Q: What does ML-r²SCAN give for RhZr₂Ni₄Sb₄ (No. 71)?
A: The reflectance (450 nm) is 45.8 %.

Q: What does ML-r2SCAN+rVV10 shifted to the HSE06 gap give for RbK2TmI6 (R3)?
A: The onset of direct absorption at 1 per μm is 4.82 eV.